Q: What does ML-r²SCAN give for dihafnium sulfide (Pnnm)?
A: The bulk modulus (K) is 149 GPa.

Task: estimate the ML-r²SCAN result for BaCa3NiPb2O9 (P21/c) (calculated at 300 K).
Answer: coherence contribution to lattice thermal conductivity in percent 25.3

Q: What does ML-r2SCAN+rVV10 give for BaP5 (P21/m)?
A: The Im ε_inter at ħω = 3 eV is 7.17.

Task: estimate the ML-r²SCAN result for La2NiGe2 (C2/m).
Answer: real part of the dielectric constant at a wavelength of 633 nm 5.5

Task: estimate the ML-r²SCAN result for CaY3Mg2 (P4/mmm).
Answer: L* 79.3

Task: estimate the ML-r²SCAN result for La2Ir3 (Pnma).
Answer: ρ_calc 13.1 g/cm³

Q: What does ML-r2SCANh give for Dy4Ta2O11 (P-1)?
A: The ρ_calc is 9.07 g/cm³.

Task: estimate the ML-r²SCAN result for SrRhCuY2 (I-4m2).
Answer: solar absorptance α_s (opaque) 43.8 %